Within ML-r2SCAN with HSE06 band edges, O vacancy in Co2O3 in R-3c (in the growth that favours it most) (remark: further charges may be stable) is found to have a formation energy ΔEf with the Fermi level at the center of the bandgap of 2.16 eV.
Within ML-r2SCAN with HSE06 band edges, Tm_Ba in Nb2Ba4O9 in P6_3/m, hexagonal (in the growth that favours it most) (remark: further charges may be stable) is found to have a formation energy ΔEf with the Fermi level at the center of the bandgap of 0.18 eV.
Within ML-r2SCAN+rVV10, BaGaF5 in P212121 is found to have a hole eff. mass of 16.8 m0.
RbNbO2F2 in Pc was studied in ML-r²SCAN (remark: without LO-TO splitting), where its highest phonon wavenumber at q = 0 (without LO–TO splitting) equals 888 1/cm.
Within ML-r2SCAN+rVV10, the Th2PTe2 bilayer (remark: this method failed a lab check) is found to have a work of adhesion of 0.273 J/m2.
amorphous 50.8Nb2O5·41.3WO3·7.9In2O3 was studied in ML-r2SCAN+rVV10 (remark: a learned potential made the glass), where its density (d) equals 4.56 g/cm³.
MgEu2Ge2O7 in Amm2, orthorhombic was studied in ML-PBEsol+U (remark: without LO-TO splitting), where its highest phonon wavenumber at q = 0 (without LO–TO splitting) equals 821 1/cm.
a-Hf0.5Y0.5O1.026N0.483 was studied in ML-r²SCAN (remark: a learned potential made the glass), where its zero-frequency dielectric constant equals 21.4.
Within ML-HSE, Cl_S in ZnS in P6_3mc, hexagonal (remark: further charges may be stable) is found to have a trap level Et − Ev (+/0) of 3.40 eV.
Within ML-r2SCAN with HSE06 band edges, Ba_P in TlInP2 in P-4m2, tetragonal (in the growth that favours it most) (remark: further charges may be stable) is found to have a formation energy ΔEf with the Fermi level at the center of the bandgap of 2.78 eV.
Fm-3m GeTe(100) on Fm-3m MgSe(100), fit 2 was studied in ML-r2SCAN+rVV10 (remark: this method failed a lab check), where its interfacial work of separation equals 0.40 J/m2.
The (111) surface plane of Ga2Li3N in P4_132, cubic was studied in ML-r2SCAN+rVV10, where its surface energy γ equals 0.83 J/m2.
The (0001) surface plane of PCu in P6_3/mmc, hexagonal was studied in ML-RPBE, where its ΔE_H (RPBE) equals 0.07 eV.
Within ML-r²SCAN, NaClO2F2 in Cmcm, orthorhombic is found to have a B0 of 18.8 GPa.
amorphous Ga14S26Se22Te38 was studied in ML-r2SCAN+rVV10 (remark: a learned potential made the glass), where its Young's modulus of elasticity equals 21.1 GPa.
Within ML-r²SCAN, Gd5Si3 on O-terminated diamond(111) is found to have an areal energy density of the interface of -5.74 J/m2.